Surrogate-model predictions

- NbRh₃ (111) [Pm-3m]/TiSb₂ (112) [I4/mcm] interface: ML-r2SCAN+rVV10 work of separation per unit area 3.31 J/m²
- Nb₅N₆ (10-10) [P6₃/mcm]/ThNi₂ (10-11) [P6/mmm] interface: ML-r2SCAN+rVV10 work of separation per unit area 3.42 J/m²
- GaSb (100) [F-43m]/AuBr (001) [P4₂/ncm] interface: ML-r2SCAN+rVV10 work of separation per unit area 0.36 J/m²
- Fd-3m Si(100) on R3m BaTiO3(11-20): ML-r2SCAN+rVV10 work of separation per unit area 1.94 J/m²